Q: What does ML-r²SCAN+U give for cubic Ag₆MnF₈ in Fm-3m?
A: The enthalpy of formation is -1.52 eV atom⁻¹.

Q: What does ML-r2SCAN meta-GGA give for the orthorhombic ScMg (010) surface in Pmmn?
A: The work function φ is 3.59 eV.

Q: What does ML-r²SCAN+rVV10 give for a film of Ag(001) on WC-terminated W₂C(110) (remark: this method failed a lab check)?
A: The reversible work per unit area to separate the interface into two free surfaces is 2.44 J m⁻².

Task: estimate the ML-r²SCAN+rVV10 result for the monoclinic Ta₁₂MoO₃₃ (100) surface in C2.
Answer: E_vac − E_VBM 6.86 eV

Task: estimate the ML-r²SCAN+rVV10 result for non-crystalline (HfO₂)₀.₄₄(ZrO₂)₀.₃₈(SiO₂)₀.₁₁(TiO₂)₀.₀₇ (remark: a learned potential made the glass).
Answer: formation energy relative to the pure elements -3.58 eV atom⁻¹

Q: What does ML-r²SCAN+rVV10 give for Cu(111)/monolayer MoSe₂?
A: The unrelaxed work of separation W_sep is 0.91 J m⁻².

Q: What does ML-r²SCAN with hybrid band edges give for the interface between a-Zr₀.₇Sr₀.₃O₁.₇ and GaN (remark: a learned potential made the glass; this method failed a lab check)?
A: The electron tunneling barrier is 1.73 eV.

Q: What does an ML model of a dielectric-dependent hybrid+SOC give for the KTaO₃/Ba₀.₅Pb₀.₅Zr₀.₇₅Ge₀.₂₅O₃ interface, strained to SrSnO₃ (001) (remark: this method failed a lab check)?
A: The valence-band offset (KTaO₃ minus Ba₀.₅Pb₀.₅Zr₀.₇₅Ge₀.₂₅O₃) is -0.62 eV.